Wherever a method is named below, the value is a machine-learned estimate of what it would give, not a calculation or measurement. Some random noise has been added.

For Cu(111) in contact with β-gallia-type Ga2O3(010) across an interface containing a sheet density of 1.0e15 B atoms per cm² (remark: this method failed a lab check: a work of adhesion's change between two substrates), we find the ML-r2SCAN+rVV10 relaxed work of separation (cost per unit area of detaching the film, with the impurity on the more favourable face) to be 2.0 J/m2.
Here the pairing energy (isolated neutral defects minus neutral pair, positive if bound) for a single Se atom replacing Ge as a nearest neighbour of a single Fe interstitial in SiGe (F-43m) is given by ML-HSE06 as about 1.4 eV.
This section concerns Fe occupying one Sn site immediately neighbouring a single Sr atom replacing Sn in SnO, whose neutral complex binding energy in ML-HSE06 is 0.2 eV.
Within the ML-r2SCAN approximation, the minimum segregation energy (interface minus semiconductor interior, at the most favourable site) for an interface between CoSi2 (fluorite type) and Ge(111) containing interstitial Ti (remark: an idealized interface) takes the value about -3.3 eV.
Modelling substitutional C in the interfacial region of Hf2Pd/Si(001) (remark: an idealized interface) with ML-r2SCAN, one finds that the bulk-to-interface transfer energy (dopant energy at the best interface site minus that in the semiconductor) is about -2.02 eV.
As for a pair of adjacent defects in TiO2 (I41/amd) comprising Mo on the Ti sublattice and one Na atom in an interstitial position, the pair binding strength (energy by which the neutral pair lies below its separate neutral constituents) with ML-HSE06 comes out at about 2.7 eV.
With exchange and correlation described by ML-r2SCAN, the segregation energy for Sn on the Ge sublattice where Mo meets Ge(110) (remark: an idealized interface) is -0.9 eV.
The ML-HSE06 value of the pair dissociation energy (energy needed to split the neutral pair into isolated neutral defects) for C substituting for Si next to S at a site normally held by Si in SiGe, ordered as zinc blende (the real alloy is random) is 0.5 eV.
Turning to monoclinic HfO2 containing Cd substituting for Hf and the Ru_Hf substitutional defect as nearest neighbours (remark: all defects neutral), the ML-HSE06 binding energy amounts to 0.6 eV.
For the overall binding energy for a vacant site bordered by one Ga and one As in substitutional positions in germanium (remark: all defects neutral), the ML-HSE06 value is about 1.93 eV.
Property: pair binding energy (neutral charge states, negative if unbound); system: the Zn-on-Si substitution adjacent to interstitial vanadium in silicon; ML-HSE06 value: 2.3 eV.
For an extra vanadium atom between lattice sites at the interface of Rh2Ge (Co2Si type) on Si(001) (remark: an idealized interface), we find the ML-r2SCAN interfacial dopant segregation energy to be -2.3 eV.
Within the ML-HSE06 approximation, the pairwise binding energy for the Ru_La substitutional defect directly beside an extra Nb atom between lattice sites in LaAlO3 (remark: all defects neutral) takes the value 7.67 eV.
The value we adopt for the ML-HSE06 defect-pair binding energy of a complex of the Zn_i defect and an extra Na atom between lattice sites at nearest-neighbour separation in La2O3 (P-3m1) (remark: all defects neutral) is 1.5 eV.
Checked the ML-r2SCAN interfacial segregation energy (energy at the preferred interface site, taking the semiconductor interior as zero) for substitutional N at an interface site in the RuO2/SiGe(001) stack (remark: an idealized interface) and got -2.0 eV.
For the Ca(111)/rock salt-type TiN(110) interface with H at an areal density of 5.9 nm^-2 (remark: not checked against measurements), ML-r2SCAN gives the film-substrate work of separation (including relaxation, with the impurity remaining on the surface where it is more stable) as about 2.8 J/m².
ML-r2SCAN+rVV10 predicts the interfacial work of separation (both surfaces relaxed, impurity retained by the one that binds it more strongly) for the Al3Sc(111)-on-PtCoO2(01-12) (delafossite structure) interface carrying O at 10.8 atoms per nm² (remark: this method has passed no lab check, and failed one on pairs that react) to be about 1.96 J/m².
Note that the ML-r2SCAN+rVV10 relaxed separation work for CoAl(110) in contact with Hf-ended HfB2(0001) (aluminium diboride structure) across an interface containing 9.4 atoms/nm² of N (remark: this method has passed no lab check, and failed one on pairs that react) is 3.0 J/m2.
